rhombohedral strontium metaborate (SrB₂O₄) (space group #167) / ML-r2SCAN / high-frequency dielectric constant: 2.5
trigonal Ti₂Nb₄O₉ (titanium niobium oxide) (space group #165) / ML-HSE06, on the structure from r2SCAN+U / high-frequency dielectric constant: 10
AsO2 (space group C2/m) / ML-HSE06, on the structure from r2SCAN+rVV10 / ion-clamped dielectric constant from the HSE06 hybrid functional: 3.9
YTiAsO6 (space group P-31c) / ML-r2SCAN / high-frequency dielectric constant: 4.3
BaMnP2O7 (space group P-1) / ML-r2SCAN+U and HSE06 / high-frequency dielectric constant: 2.8
cubic Y₃Al₂Ga₃O₁₂ (yttrium aluminum gallium oxide) (space group #230) / ML-r2SCANh / high-frequency dielectric constant: 3.5
cubic Al₂₇SbAs₂₆ (space group #216) / ML-r2SCAN / r2SCAN high-frequency relative permittivity: 8
monoclinic Cd₆SiTe₆S₃ (space group #7) / ML-r2SCAN / high-frequency dielectric constant: 7.2